README: all listed values are machine-learned estimates of what the stated method would give and should not be cited as calculations or measurements. Some random noise has been added.

Result for silicon containing the Sn-on-Si substitution and one Na atom in an interstitial position as nearest neighbours, ML-HSE06 level, neutral-pair binding energy (positive when the pair is more stable than its separate neutral parts): 0.04 eV.
The value we adopt for the ML-HSE06 association energy (energy released on pairing, with all species neutral) of the first-neighbour pair formed by interstitial Fe and a single W interstitial in InGaZnO4 (P2/m) is 1.4 eV.
Density functional theory with ML-r2SCAN puts the segregation energy per dopant atom for Cu at an interstitial site at the buried interface of amorphous Lu2O3-covered Ge(001) (remark: an idealized interface; a learned potential made the glass) at -0.72 eV.
Method: ML-HSE06; property: interstitial detachment energy (cost of moving the added interstitial far from the cluster, all species neutral); structure: Ge (Fd-3m) containing the Cl_i defect attached to a complex of one vacancy and two P on adjoining lattice sites; value: 2.80 eV.
